A fitted model's guesses for real and hypothetical materials (not first-principles results).

* LaBi$_{2}$Te$_{4}$Au$_{3}$I$_{4}$ (space group C2/c, monoclinic): ML-r²SCAN K$_{0}$ 15.6 GPa
* ordered Sn$_{0.125}$Ge$_{0.875}$P$_{2}$ (space group P2/m, monoclinic), (010) surface plane: ML-r²SCAN ionization potential (IP) 5.40 eV
* Cs3Cd2SnCl9 (space group P-3m1): ML-r2SCAN+rVV10 valence-band hole effective mass 0.75 m_0
* YNiSi2 (space group Pmc21), Ni and Si on each other's sites, charge: 0: ML-r²SCAN site-exchange energy for two neighboring atoms 1.32 eV